{"compound": "CaNdCuO2(GaO3)", "space_group": "P4bm", "method": "ML-DFT-r2SCAN", "remark": "without LO-TO splitting", "top zone-centre optical mode [cm⁻¹]": 712}
{"compound": "a-GaGeSiSe (atomic ratio Ga:Ge:Si:Se = 9:5:19:67)", "method": "ML-r2SCAN+D3", "remark": "a learned potential made the glass", "formation energy [eV/atom]": -0.37}
{"compound": "CaSb2", "space_group": "I4122", "system": "interstitial I", "method": "an ML model of the study of a defect (r2SCAN+rVV10, against HSE06's band edges)", "remark": "further charges may be stable", "ΔEf of the defect at midgap under optimal growth conditions for its formation [eV]": 2.17}
{"compound": "CaGeSb2", "space_group": "P4/nmm", "method": "ML-DFT-PBEsol", "electrical resistivity at 300 K [micro-ohm cm]": 35.5}
{"compound": "LiLa6NdSi10Ge2", "space_group": "Pnma", "method": "ML-DFT-r2SCAN", "free-carrier plasma frequency [eV]": 2.10}
{"compound": "a-AsTeS (atomic ratio As:Te:S = 39:36:25)", "method": "ML-DFT-r2SCAN", "remark": "a learned potential made the glass", "static k value": 17.9}
{"compound": "Ca2GeO4", "space_group": "P4122", "system": "interstitial Ge, in the growth that favours it most", "method": "ML-r2SCAN with HSE06 band edges", "remark": "further charges may be stable", "defect formation energy E^f for a mid-gap Fermi level [eV]": 2.92}
{"compound": "a-SiO2/a-HfO2 interface with Gd–Ho oxide interlayer (cation ratio 50:50)", "method": "ML-DFT-r2SCAN", "remark": "a learned potential made the glass; this method failed a lab check; the HfO2 is largely crystalline", "Vt shift [V]": -0.389}
{"compound": "ZrIr3 on top of GaN(10-10)", "method": "ML-DFT-r2SCAN", "specific interfacial energy [J/m2]": 1.60}
{"compound": "OsPtSi", "space_group": "F-43m", "method": "ML-DFT-r2SCAN", "modulus of rigidity (G) [GPa]": 63}
{"compound": "CdGa10O16", "space_group": "R3m", "method": "ML-DFT-r2SCAN", "r2SCAN-BTE orientationally averaged lattice thermal conductivity at 300 K in the isotopically pure limit [W/(m K)]": 6.9}
{"compound": "RhAlOCl", "space_group": "Pmmn", "method": "ML-DFT-r2SCAN", "predicted Eg [eV]": 0.00}